Estimates for ideal, clean interfaces

hexagonal Y5Ge3(0001)/AlB2-type ThNi2(0001) stack
functional: estimated r2SCAN+rVV10
work of separation W_sep: 3.3 J/m²

monoclinic Ir4Si5(001)/tetragonal SrGa4(112) stack
functional: estimated r2SCAN+rVV10
work of separation W_sep: 2.3 J/m²

pyrite-type PdSb2(111)/tetragonal TiH2(101) stack
functional: estimated r2SCAN+rVV10
work of separation W_sep: 1.6 J/m²

cubic LuMg(110)/α-BaCu2S2(001) stack
functional: estimated r2SCAN+rVV10
remark: this method failed a lab check: work of separation
work of separation W_sep: 2.8 J/m²

hexagonal Ru(10-10)/tetragonal AgAlSe2(110) stack
functional: estimated r2SCAN+rVV10
remark: this method failed a lab check: work of separation
work of separation W_sep: 2.2 J/m²

tetragonal YSi2(103)/fluorite-type HgF2(100) stack
functional: estimated r2SCAN+rVV10
remark: this method failed a lab check: work of separation
work of separation W_sep: 2.8 J/m²

cubic Nb3Sn(100)/NaCl-type NaH(100) stack
functional: estimated r2SCAN+rVV10
remark: this method failed a lab check: work of separation
work of separation W_sep: 1.1 J/m²

cubic TiPtGe(100)/monoclinic As2Se3(010) stack
functional: estimated r2SCAN+rVV10
work of separation W_sep: 1.1 J/m²